Rough figures, taken from calculations and perturbed at random

A nearest-neighbor pair of a Te vacancy and a Na atom occupying a Cd site in zinc-blende CdTe was studied in approximate HSE06, where its binding energy when E_F lies at the conduction band's bottom equals 0.32 eV.

Within approximate HSE06, a nearest-neighbor pair of Se replacing a Si atom and an As_Si substitution in silicon (remark: at or just beyond a band edge in HSE06) is found to have a location of ε(+2/+1) above the valence band edge of -0.2 eV.

A complex of carbon on the oxygen site and a Si_Al substitution in corundum (Al2O3) was studied in approximate HSE06, where its -1/-3 level, VBM-referenced equals 7.37 eV.

Within approximate r2SCAN, C migration by the vacancy mechanism in Si2N2O [Cmc21] (orthorhombic, on N's site, paired with a vacancy of N, charge 0) is found to have a kinetic barrier to long-range diffusion (along [0 0 1]) of 4.91 eV.

Interstitial N next to interstitial N in 4H-SiC was studied in approximate HSE06 (remark: the host may rearrange around N_i–N_i(+2); N_i can rearrange into a lower defect), where its binding energy (positive if they attract) (N_i(+1) + N_i(+1) → N_i–N_i(+2)) equals 3.49 eV.

Within approximate HSE06, interstitial N atoms with charge +1 in MgO [Fm-3m] (rock-salt, unpaired electrons: 2) is found to have a migration enthalpy (in all three dimensions) of 2.78 eV.

Within approximate HSE06, Be occupying one B site directly beside the O_N substitutional defect in bulk hexagonal BN is found to have an association energy for Be_B(-1) + O_N(+1) → Be_B–O_N(0) of 2.5 eV.

Si on Zr's site next to a vacancy of O in monoclinic ZrO2 was studied in approximate HSE06, where its energy of the +2/0 transition above the valence band top equals 3.61 eV.

Within approximate HSE06, a complex of a La_Zr substitution and a P_Si substitution in zircon, ZrSiO4 is found to have a defect-pair binding energy for La_Zr(0) + P_Si(+1) → La_Zr–P_Si(+1) of 0.1 eV.

Within approximate HSE06, F at an O site beside C on the O site in monoclinic HfO2 is found to have an energy of the +4/+2 transition above the valence band top of 2.84 eV.

Within approximate r2SCAN, vanadium migration by the interstitial mechanism in GaP [F-43m] (zinc-blende, charge +2, unpaired electrons: 3) is found to have a 3D migration barrier of 1.61 eV.

Interstitial N in wurtzite AlN [P63mc] was studied in approximate HSE06, where its (+2/+1) level measured from the valence band maximum equals 0.68 eV.

Within approximate HSE06, As on Si's site next to P on Si's site in zinc-blende SiGe [F-43m] (an ordered alloy) (remark: As_Si–P_Si(+1) can rearrange into a lower defect; As_Si–P_Si can rearrange into a lower defect) is found to have a depth of the +2/+1 level below the CBM of 0.3 eV.

Within approximate HSE06, a nearest-neighbor pair of a H atom at an interstitial site and Li in place of one Zn atom in crystalline InGaZnO4, with Ga and Zn ordered in rows is found to have a (+1/0) level measured from the valence band maximum of 0.29 eV.

A nearest-neighbor pair of a vacant Ga site and O replacing a N atom in wurtzite GaN was studied in approximate HSE06, where its binding energy (positive if they attract) (O_N(+1) + v_Ga(-3) → O_N–v_Ga(-2)) equals 2.6 eV.

A V_Cu vacancy beside substitutional N on the O sublattice in cuprite Cu2O was studied in approximate HSE06, where its location of ε(0/-1) above the valence band edge equals 0.6 eV.

Within approximate HSE06, a single S atom replacing P immediately neighbouring one Si atom in place of a host In atom in zinc-blende InP is found to have a binding energy (positive if they attract) (S_P(+1) + Si_In(+1) → S_P–Si_In(+2)) of -0.38 eV.

Within approximate HSE06, the Al_Si-Al_Si complex in beta-Si3N4 [P63/m] is found to have a ε(-1/-2) referenced to the valence band edge of 1.53 eV.

Within approximate HSE06, C at a site normally held by Si adjacent to Hf occupying one Si site in alpha-quartz SiO2 (remark: C_Si–Hf_Si(-2) can rearrange into a lower defect; C_Si–Hf_Si(-2) has rearranged away from the named sites; the host may rearrange around C_Si–Hf_Si(-2); C_Si–Hf_Si can rearrange into a lower defect) is found to have a position of the 0/-2 level above the VBM of 6.94 eV.

Within approximate r2SCAN, Mg interstitial in charge state +2 in SrTiO3 (tetragonal) is found to have a migration barrier (in all three dimensions) of 1.25 eV.

Within approximate r2SCAN, Re migration by the vacancy mechanism in Ni [Fm-3m] (fcc, on Ni's site, paired with a vacancy of Ni) is found to have a migration barrier (in all three dimensions) of 1.49 eV.

Within approximate HSE06, substitutional Be on the Ga site directly beside an empty Ga lattice site in zinc-blende GaAs (remark: Be_Ga–v_Ga can rearrange into a lower defect) is found to have a transition level above valence band (-1/-2) of 0.34 eV.

A nearest-neighbor pair of nitrogen at an oxygen site and substitutional fluorine on the oxygen sublattice in bixbyite In2O3 was studied in approximate HSE06, where its transition level above valence band (+2/+1) equals 1.53 eV.

Within approximate HSE06, H at an interstitial site as a nearest neighbour of Mg at a site normally held by C in diamond is found to have a binding energy of the neutral pair of 4.24 eV.